Estimates for ideal, clean interfaces

Crystal, Method, Remark, Work of separation [J/m²]
P63/mmc Nb2GaC(0001) on Fm-3m Pb(100), ML-predicted r2SCAN+rVV10, -, 2.52
MoSi2 (101) [I4/mmm] on a CaGa4O7 (20-1) [C2/c] substrate, ML-predicted r2SCAN+rVV10, this method failed a lab check: work of separation, 2.02
P-3m1 Sm2O2S(0001) on R-3m RbHoO2(10-11), ML-predicted r2SCAN+rVV10, -, 0.56
Na(110) on Sr-ended SrHfO3(010) (orthorhombic perovskite structure), ML-predicted r2SCAN+rVV10, this method failed a lab check: a work of adhesion's change between two substrates, 0.53
Pd2Ge (10-10) [P-62m] on a ZrPtGe (100) [Pnma] substrate, ML-predicted r2SCAN+rVV10, -, 3.79
ZrTe2 (0001) [P-3m1] on a Ni3S2 (01-12) [R32] substrate, ML-predicted r2SCAN+rVV10, -, 1.07
Ag (111) [Fm-3m] on a BaNb7O9 (001) [P4/mmm] substrate, ML-predicted r2SCAN+rVV10, -, 1.09
ScPt3 (100) [Pm-3m] on a SrRuO3 (010) [Pnma] substrate, ML-predicted r2SCAN+rVV10, -, 4.05
PrScO3 (001) [Pnma] on a BP (110) [F-43m] substrate, ML-predicted r2SCAN+rVV10, -, 1.7
Ru (10-11) [P6_3/mmc] on a GaN (10-10) [P6_3mc] substrate, ML-predicted r2SCAN+rVV10, this method failed a lab check: work of separation, 2.68
P-3m1 SrZn2As2(10-11) on Ia-3d Y3Al5O12(110), ML-predicted r2SCAN+rVV10, -, 1.27
SnO2 (101) [P4_2/mnm] on a KAlF4 (102) [P4/mbm] substrate, ML-predicted r2SCAN+rVV10, -, 0.91
Cs2ZrCl6 (111) [Fm-3m] on a TlBiS2 (0001) [R-3m] substrate, ML-predicted r2SCAN+rVV10, -, 0.19
NbAs (101) [I4_1md] on a GaSb (110) [F-43m] substrate, ML-predicted r2SCAN+rVV10, this method failed a lab check: work of separation, 1.64
Ni3Si (110) [Pm-3m] on a SrMg2Bi2 (0001) [P-3m1] substrate, ML-predicted r2SCAN+rVV10, this method failed a lab check: work of separation, 2.26
LaSb (100) [Fm-3m] on a TaP (001) [I4_1md] substrate, ML-predicted r2SCAN+rVV10, -, 2.94
MoP (10-10) [P-6m2] on a CoGe2 (110) [Cmce] substrate, ML-predicted r2SCAN+rVV10, -, 2.63
SrZn2P2 (0001) [P-3m1] on a Pb3O4 (100) [Pbam] substrate, ML-predicted r2SCAN+rVV10, -, 0.76
Co (111) [Fm-3m] on a LaPd3 (110) [Pm-3m] substrate, ML-predicted r2SCAN+rVV10, -, 3.08
RbH (110) [Fm-3m] on a Ga2O3 (100) [C2/m] substrate, ML-predicted r2SCAN+rVV10, -, 0.98
Sc2Se3 (001) [Fddd] on a NaI (110) [Fm-3m] substrate, ML-predicted r2SCAN+rVV10, -, 0.44
Si (110) [Fd-3m] on a Li2AgSb (110) [F-43m] substrate, ML-predicted r2SCAN+rVV10, -, 1.51
Sn (101) [I4_1/amd] on a Sb (01-15) [R-3m] substrate, ML-predicted r2SCAN+rVV10, -, 0.82
MgAl2C2 (0001) [P-3m1] on a PrOI (001) [P4/nmm] substrate, ML-predicted r2SCAN+rVV10, -, 0.25